Read every value below as a machine-learned estimate of what the stated method would give, not as a calculation or measurement. Some random noise has been added.

Result for the 1NN complex of the Pd interstitial with a vacancy left by a missing O atom in zircon, ZrSiO4, estimated HSE06 level, association energy (energy released on pairing, with all species neutral): 4.6 eV.
The pair stabilization energy (energy saved by combining two neutral defects into a neutral complex) for one Ti atom in an interstitial position and an extra Hf atom between lattice sites on neighbouring sites in tetragonal SrTiO3, according to estimated HSE06, is 0.37 eV.
The table lists the estimated HSE06 neutral complex binding energy for one B atom in place of a host Si atom next to a single Sc interstitial in SiC (P63mc) as 4.2 eV.
The table lists the estimated HSE06 pair binding energy (energy of the isolated neutral defects minus that of the neutral pair) for Se on the As sublattice and the Ag_i defect side by side in GaAs (F-43m) as about 0.02 eV.
For a single Si atom replacing S in the first coordination shell of Au at an interstitial site in bulk 2H-MoS2, the association energy (energy released on pairing, with all species neutral) at the estimated HSE06 level of theory is 1.1 eV.
Modelling substitutional S on the O site as a nearest neighbour of Zn at an interstitial site in orthorhombic Si2N2O with estimated HSE06, one finds that the binding energy (neutral pair relative to its separate neutral parts, positive if bound) is about 0.15 eV.
Using estimated HSE06, we find that the defect-pair binding energy for a defect pair in rutile TiO2 with interstitial Ag next to a single vanadium interstitial (remark: all defects neutral) is -0.3 eV.
In the estimated HSE06 description of a defect pair in InGaAs2 (P-4m2) with a single Au interstitial next to the F_i defect, the binding energy (neutral pair relative to its separate neutral parts, positive if bound) is 1.4 eV.
Method: estimated HSE06; property: neutral-state binding energy; structure: the Ru-on-Ga substitution and one O atom in an interstitial position side by side in GaP (F-43m); value: about 0.3 eV.
Applied to substitutional Ru on the W site and the W vacancy on neighbouring sites in bulk 2H-WS2, estimated HSE06 gives the binding energy (drop in energy from two distant neutral defects to one neutral pair) as 0.77 eV.
For the 1NN complex of C on the O sublattice with the O vacancy in wurtzite ZnO, we find the estimated HSE06 neutral-pair binding energy to be 1.36 eV.
For a system consisting of an extra Li atom between lattice sites captured by a vacancy on the As sublattice in zinc-blende AlAs (remark: all defects neutral), the estimated HSE06 defect-defect binding energy is 1.2 eV.
Q: What is the estimated HSE06 pair dissociation energy (energy needed to split the neutral pair into isolated neutral defects) for a single Fe atom replacing Cu directly beside one Au atom in an interstitial position in Cu2O? A: 2.1 eV.
For one C atom in place of a host Si atom with Ca at a site normally held by N as its nearest neighbour in Si2N2O, we find the estimated HSE06 pairing energy (isolated neutral defects minus neutral pair, positive if bound) to be about 3.0 eV.
